Approximate values: calculated results with some random noise added.

If you need the migration energy along [0 0 1] for diffusion of interstitial P in ZrSiO₄ (I4₁/amd, zircon-type, +5 charge state) (remark: r2SCAN's barrier changed by -0.30 eV from the smaller supercell to the larger, so it may not be converged in the cell's size; In r2SCAN a form with the displaced host atom further from the guest, or the host further rearranged, lies up to 0.6 eV below the lowest compact form), approximate HSE06 gives about 1.68 eV.
Note on diffusion of interstitial Mg in InP (F4̄3m, zinc-blende, +2 charge state): 3D migration energy barrier Em with approximate r2SCAN is 0.8 eV.
The approximate r2SCAN data give the migration energy for two-dimensional diffusion in the (0 0 1) plane for V_O-mediated C_O diffusion in La₂O₃ (P3̄m1, hexagonal, neutral) as about 1.44 eV.
The approximate HSE06 result for the migration energy for two-dimensional diffusion in the (0 0 1) plane of diffusion of interstitial Ge in Al₂O₃ (R3̄c, corundum, neutral) is about 2.04 eV.
Approximate HSE06 predicts the migration energy along [0 1 0] for Ti migration by the interstitial mechanism in InGaZnO4 (P2/m, ordered crystalline, charge +4) (remark: In r2SCAN a form with the displaced host atom further from the guest, or the host further rearranged, lies up to 0.9 eV below the lowest compact form) to be 0.98 eV.
If approximate r2SCAN is used for diffusion of interstitial Hf in La₂O₃ (P3̄m1, hexagonal, +4 charge state), the resulting migration energy for two-dimensional diffusion in the (0 0 1) plane is 1.77 eV.
As for Cu migration by the vacancy mechanism in Rh (Fm-3m, fcc, on Rh's site, paired with a vacancy of Rh), the 3D migration energy barrier Em with approximate r2SCAN comes out at 1.50 eV.
The approximate r2SCAN value of the 3D migration energy barrier Em for diffusion of interstitial Cr in BeO (P6₃mc, wurtzite, neutral, unpaired electrons: 4) is 1.8 eV.
For a system consisting of diffusion of interstitial Ga in Y₂O₃ (Ia3̄, bixbyite, +1 charge state), the approximate HSE06 3D migration energy barrier Em is 0.67 eV.
The approximate HSE06 3D migration energy barrier Em for Ru migration by the interstitial mechanism in In2O3 (Ia-3, bixbyite, charge +2) (remark: At the highest saddle the closed shell isn't the lowest electronic state; If the spin changes on the way, to 2 unpaired electrons, the barrier in r2SCAN could be as low as 2.16 eV) is 3.31 eV.
What does approximate r2SCAN give for the migration energy for two-dimensional diffusion in the (0 0 1) plane of Fe migration by the interstitial mechanism in InGaAs2 (P-4m2, ordered zinc-blende, charge +1, unpaired electrons: 3) (remark: The search reached its limit of time before it had tried every likely hop, so a lower path is likelier than usual)? 0.07 eV.
In approximate HSE06, the 3D migration energy barrier Em associated with V_Ti-mediated La_Ti diffusion in TiO₂ (P4₂/mnm, rutile, -5 charge state) (remark: The guest and the vacancy have formal charges of one sign, so they may repel, and be kept together only by the definition) is 2.16 eV.
At the approximate r2SCAN level, the migration energy along [0 0 1] for N migration by the interstitial mechanism in Ru (P63/mmc, hcp) is 1.3 eV.
